Properties predicted by machine learning for known or invented materials (not calculations)

We ran ML-r2SCAN with HSE06's shift on non-crystalline (PbO)0.63(HfO2)0.16(ZrO2)0.14(WO3)0.07 (remark: a learned potential made the glass; this method failed a lab check) and found that its estimated Tauc bandgap Eg is 3.0 eV.

When non-crystalline Si0.64Al0.28B0.08O0.781N0.693 is calculated with ML-r2SCAN with HSE06's shift (remark: a learned potential made the glass; this method failed a lab check), the estimated Tauc bandgap Eg is 5.2 eV.

When non-crystalline Ge14Si5Te61Se20 (at.%) is calculated with ML-r2SCAN with HSE06's shift (remark: a learned potential made the glass; this method failed a lab check), the estimated Tauc bandgap Eg is 0.8 eV.

We ran ML-r2SCAN with HSE06's shift on non-crystalline (HfO2)0.66(BaO)0.34 (remark: a learned potential made the glass; this method failed a lab check) and found that its estimated Tauc bandgap Eg is 5.4 eV.

We ran ML-r2SCAN with HSE06's shift on non-crystalline Al6Se94 (at.%) (remark: a learned potential made the glass; this method failed a lab check) and found that its estimated Tauc bandgap Eg is 1.4 eV.

We ran ML-r2SCAN with HSE06's shift on non-crystalline (WO3)0.74(SiO2)0.15(ZrO2)0.11 (remark: a learned potential made the glass; this method failed a lab check) and found that its estimated Tauc bandgap Eg is 4.1 eV.

When amorphous Si29Te30S41 is calculated with ML-r2SCAN with HSE06's shift (remark: a learned potential made the glass; this method failed a lab check), the estimated Tauc bandgap Eg is 1.5 eV.

When non-crystalline (HfO2)0.474(Al2O3)0.192(SiO2)0.244(Lu2O3)0.09 is calculated with ML-r2SCAN with HSE06's shift (remark: a learned potential made the glass; this method failed a lab check), the estimated Tauc bandgap Eg is 5.8 eV.

We ran ML-r2SCAN with HSE06's shift on non-crystalline Y0.37Si0.37Ba0.26O0.81N0.497 (remark: a learned potential made the glass; this method failed a lab check) and found that its estimated Tauc bandgap Eg is 3.7 eV.

When non-crystalline Ge25S75 (at.%) is calculated with ML-r2SCAN with HSE06's shift (remark: a learned potential made the glass; this method failed a lab check), the estimated Tauc bandgap Eg is 2.4 eV.

When non-crystalline (SiO2)0.551(GeO2)0.326(Li2O)0.124 is calculated with ML-r2SCAN with HSE06's shift (remark: a learned potential made the glass; this method failed a lab check), the estimated Tauc bandgap Eg is 5.4 eV.

We ran ML-r2SCAN with HSE06's shift on non-crystalline Ge62Si22S16 (at.%) (remark: a learned potential made the glass; this method failed a lab check) and found that its estimated Tauc bandgap Eg is 0.7 eV.

We ran ML-r2SCAN with HSE06's shift on amorphous Ge56Zr44 oxide (remark: a learned potential made the glass; this method failed a lab check) and found that its estimated Tauc bandgap Eg is 5.1 eV.

We ran ML-r2SCAN with HSE06's shift on non-crystalline (TiO2)0.478(TeO2)0.435(Al2O3)0.087 (remark: a learned potential made the glass; this method failed a lab check) and found that its estimated Tauc bandgap Eg is 3.7 eV.

When non-crystalline (ZrO2)0.682(SiO2)0.182(Nb2O5)0.074(Bi2O3)0.062 is calculated with ML-r2SCAN with HSE06's shift (remark: a learned potential made the glass; this method failed a lab check), the estimated Tauc bandgap Eg is 4.4 eV.

When amorphous Al40Fe34Hf26 oxide is calculated with ML-r2SCAN with HSE06's shift (remark: a learned potential made the glass; this method failed a lab check), the estimated Tauc bandgap Eg is 4.3 eV.

We ran ML-r2SCAN with HSE06's shift on non-crystalline Y0.61La0.16Si0.13Lu0.1O0.703N0.575 (remark: a learned potential made the glass; this method failed a lab check) and found that its estimated Tauc bandgap Eg is 3.2 eV.

We ran ML-r2SCAN with HSE06's shift on amorphous Si29Ta21Te50 (remark: a learned potential made the glass; this method failed a lab check) and found that its estimated Tauc bandgap Eg is 1.3 eV.

We ran ML-r2SCAN with HSE06's shift on non-crystalline (HfO2)0.903(TiO2)0.072(Ta2O5)0.026 (remark: a learned potential made the glass; this method failed a lab check) and found that its estimated Tauc bandgap Eg is 4.5 eV.

We ran ML-r2SCAN with HSE06's shift on non-crystalline Si0.77Ba0.15Al0.08O0.478N0.888 (remark: a learned potential made the glass; this method failed a lab check) and found that its estimated Tauc bandgap Eg is 4.6 eV.

We ran ML-r2SCAN with HSE06's shift on non-crystalline Hf0.61Ta0.39O1.191N0.67 (remark: a learned potential made the glass; this method failed a lab check) and found that its estimated Tauc bandgap Eg is 3.4 eV.

When non-crystalline P7Te32Se61 (at.%) is calculated with ML-r2SCAN with HSE06's shift (remark: a learned potential made the glass; this method failed a lab check), the estimated Tauc bandgap Eg is 0.9 eV.

We ran ML-r2SCAN with HSE06's shift on non-crystalline As5Se69S26 (at.%) (remark: a learned potential made the glass; this method failed a lab check) and found that its estimated Tauc bandgap Eg is 1.6 eV.

When amorphous B74Y14Zr12 oxide is calculated with ML-r2SCAN with HSE06's shift (remark: a learned potential made the glass; this method failed a lab check), the estimated Tauc bandgap Eg is 6.0 eV.